Surrogate-model predictions

* P213 PdGa(100) on P213 RhSi(111): surrogate r2SCAN+rVV10 work of separation 2.88 J/m²